Task: estimate the ML-HSE06+SOC result for the In$_{0.0625}$Al$_{0.8125}$Ga$_{0.125}$N/In$_{0.375}$Ga$_{0.625}$N heterojunction (substrate: Al$_{0.1875}$Ga$_{0.8125}$N(10$\bar{1}$0)).
Answer: predicted energy gap of In$_{0.0625}$Al$_{0.8125}$Ga$_{0.125}$N 4.44 eV

Task: estimate the ML-HSE06+SOC result for the Al$_{0.8125}$Ga$_{0.1875}$Sb/In$_{0.5625}$Al$_{0.4375}$Sb heterojunction (substrate: InAs(001)).
Answer: predicted energy gap of Al$_{0.8125}$Ga$_{0.1875}$Sb 1.33 eV

Task: estimate the ML-HSE06+SOC result for the GaSb/Al$_{0.75}$Ga$_{0.25}$Sb heterojunction (substrate: InAs(001)).
Answer: predicted energy gap of GaSb 0.61 eV

Task: estimate the ML-HSE06+SOC result for the In$_{0.6875}$Al$_{0.125}$Ga$_{0.1875}$As/MgS$_{0.5625}$Se$_{0.1875}$Te$_{0.25}$ heterojunction (substrate: GaSb(001)).
Answer: predicted energy gap of In$_{0.6875}$Al$_{0.125}$Ga$_{0.1875}$As 0.443 eV

Q: What does ML-HSE06+SOC give for the In$_{0.25}$Ga$_{0.75}$As$_{0.25}$Sb$_{0.75}$/MgS$_{0.4375}$Te$_{0.5625}$ heterojunction (substrate: GaSb(110))?
A: The predicted energy gap of In$_{0.25}$Ga$_{0.75}$As$_{0.25}$Sb$_{0.75}$ is 0.296 eV.

Task: estimate the ML-HSE06+SOC result for the In$_{0.9375}$Ga$_{0.0625}$As$_{0.9375}$Sb$_{0.0625}$/AlAs$_{0.4375}$Sb$_{0.5625}$ heterojunction (substrate: Hg$_{0.375}$Zn$_{0.625}$Se(001)).
Answer: predicted energy gap of In$_{0.9375}$Ga$_{0.0625}$As$_{0.9375}$Sb$_{0.0625}$ 0.246 eV

Q: What does ML-HSE06+SOC give for Si0.09375Ge0.8125Sn0.09375/Si0.9375Sn0.0625 on Ge(110)?
A: The predicted energy gap of Si$_{0.09375}$Ge$_{0.8125}$Sn$_{0.09375}$ is 0.516 eV.

Task: estimate the ML-HSE06+SOC result for the In$_{0.0625}$Ga$_{0.9375}$N/In$_{0.1875}$Al$_{0.375}$Ga$_{0.4375}$N heterojunction (substrate: GaN(0001)).
Answer: predicted energy gap of In$_{0.0625}$Ga$_{0.9375}$N 2.97 eV